Estimates for ideal, clean interfaces

## cubic C(110) on a NaBr(110) substrate
ML-estimated r2SCAN+rVV10 results
work of interfacial separation: 0.4 J m⁻²

## Pnnm CaCl2(110) on Pm-3m CsHgF3(110)
ML-estimated r2SCAN+rVV10 results
work of interfacial separation: 0.63 J m⁻²

## NiSb(10-10) on a ZrTe2(0001) substrate
ML-estimated r2SCAN+rVV10 results
work of interfacial separation: 0.35 J m⁻²

## PtSi(011) on a Sr4As2O(110) substrate
ML-estimated r2SCAN+rVV10 results
remark: this method failed a lab check: work of separation
work of interfacial separation: 1.22 J m⁻²

## TiAl3(112) on a Hf2Si(101) substrate
ML-estimated r2SCAN+rVV10 results
work of interfacial separation: 3.13 J m⁻²

## ZnGa2Se4(100) on a CuCl(100) substrate
ML-estimated r2SCAN+rVV10 results
work of interfacial separation: 0.55 J m⁻²

## Tl(0001) on a ZrO2(111) (baddeleyite structure) substrate
ML-estimated r2SCAN+rVV10 results
remark: this method failed a lab check: a work of adhesion's change between two substrates
work of separation (WoS): 0.46 J m⁻²

## trigonal SiO2(10-10) on an ilmenite-type CaSnO3(0001) substrate
ML-estimated r2SCAN+rVV10 results
work of interfacial separation: 2.8 J m⁻²

## ScAl3(110) on an InP(100) substrate
ML-estimated r2SCAN+rVV10 results
remark: this method failed a lab check: work of separation
work of interfacial separation: 2.38 J m⁻²

## Ta3Al2C(100) on a LiOH(001) substrate
ML-estimated r2SCAN+rVV10 results
remark: this method failed a lab check: work of separation
work of interfacial separation: 0.86 J m⁻²

## YCo5(10-10) on a Zr2InN(0001) substrate
ML-estimated r2SCAN+rVV10 results
work of interfacial separation: 4.68 J m⁻²

## Fm-3m Cu(111) on Fm-3m NaI(110)
ML-estimated r2SCAN+rVV10 results
remark: this method failed a lab check: work of separation
work of interfacial separation: 0.58 J m⁻²

## CoAl(110) on B-ended Ta2B(001) (CuAl2 structure)
ML-estimated r2SCAN+rVV10 results
remark: this method has passed no lab check, and failed one on pairs that react
work of separation (WoS): 4.2 J m⁻²

## P63/mmc Mg(10-10) on Pm-3m TbHg(100)
ML-estimated r2SCAN+rVV10 results
work of interfacial separation: 1.74 J m⁻²

## Ta4AlC3(0001) on a ZrRh3(100) substrate
ML-estimated r2SCAN+rVV10 results
work of interfacial separation: 5.92 J m⁻²

## Co2MnGa(100) on a LaCuO2(01-12) substrate
ML-estimated r2SCAN+rVV10 results
remark: this method failed a lab check: work of separation
work of interfacial separation: 1.78 J m⁻²

## La(001) on a Ti-terminated Ti3SiC2(0001) (312 MAX type) substrate
ML-estimated r2SCAN+rVV10 results
remark: this method has passed no lab check, and failed one on pairs that react
work of separation (WoS): 2.43 J m⁻²

## V5Si3(101) on a ZrGe(010) substrate
ML-estimated r2SCAN+rVV10 results
work of interfacial separation: 3.21 J m⁻²

## Fd-3m LaMg2(100) on Cmcm ScGe(010)
ML-estimated r2SCAN+rVV10 results
work of interfacial separation: 1.45 J m⁻²

## Fm-3m Ni(110) on I41/a SrMoO4(001)
ML-estimated r2SCAN+rVV10 results
remark: this method failed a lab check: work of separation
work of interfacial separation: 1.24 J m⁻²

## I41/amd YSi2(103) on R-3m TlBiS2(10-14)
ML-estimated r2SCAN+rVV10 results
remark: this method failed a lab check: work of separation
work of interfacial separation: 0.77 J m⁻²

## I4/mmm Pa(110) on C2/m NbAs2(001)
ML-estimated r2SCAN+rVV10 results
work of interfacial separation: 4.23 J m⁻²

## Cr(110) on a tetragonal GeO2(100) substrate
ML-estimated r2SCAN+rVV10 results
remark: this method failed a lab check: work of separation
work of interfacial separation: 3.67 J m⁻²

## Pt2Si(112) on a Tm(0001) substrate
ML-estimated r2SCAN+rVV10 results
work of interfacial separation: 4.42 J m⁻²